Surrogate-model predictions for materials that may not exist:

With ML-r²SCAN, we obtain for hexagonal Ti<sub>2</sub>Ir<sub>4</sub>BeZn (space group P-6m2, No. 187) a C<sub>abs</sub>/V of a small sphere in water (700–1350 nm) of 3.07 μm²/μm³.
Calculations on Na<sub>2</sub>O (111) (antifluorite type) with a Pb (111) overlayer with ML-r2SCAN+rVV10 (remark: this method failed a lab check) yield an equilibrium wetting angle θ<sub>eq</sub> of 98 °.
With ML-r²SCAN, we obtain for F3Ti7Ir4 (space group C2/m) a lowest volume plasmon energy E<sub>p</sub> of 12.0 eV.
With ML-r²SCAN, we obtain for Sc2B2S5 (space group Cmcm) an inverse volume compressibility of 56 GPa.
With ML-r²SCAN, we obtain for hexagonal BaNi<sub>2</sub>GeRuRh<sub>5</sub> (space group P-6m2, No. 187) an imaginary part of the dielectric constant at a wavelength of 633 nm of 27.1.
With ML-HSE, we obtain for Bi2S2Se (space group Pm-3) a predicted min. direct gap (incl. SOC) of 0.83 eV.
Calculations on Rb2CsOsF6 (space group Fm-3m) with ML-r2SCAN+U yield a d(log moment)/d(log volume) of 0.03.
Calculations on monoclinic KSc(CO<sub>3</sub>)<sub>2</sub> (space group C2/c, No. 15) with ML-HSE yield an electronic polarizability volume of 10.7 Å³ per formula unit.
Calculations on rhombohedral BaAgCl<sub>4</sub>Sn<sub>2</sub> (space group R-3m, No. 166) with ML-r²SCAN yield a single-crystal elastic constant C12 of 27 GPa.
With ML-r²SCAN, we obtain for monoclinic Ba<sub>4</sub>(HCl<sub>2</sub>)(PCl<sub>6</sub>)<sub>3</sub>Cl<sub>4</sub> (space group P2<sub>1</sub>, No. 4) a single-crystal elastic constant C66 of 6.3 GPa.
Calculations on monoclinic AgGa<sub>3</sub>As<sub>2</sub>Se<sub>2</sub> (space group C2, No. 5) with ML-r2SCAN shifted to the HSE06 gap yield a predicted E<sub>onset</sub> − E<sub>g</sub> of 0.100 eV.
Calculations on tetragonal Sc<sub>10</sub>Pt<sub>9</sub> (space group I4/m, No. 87) with ML-r²SCAN yield a cohesive energy E<sub>c</sub> of 6.03 eV/atom.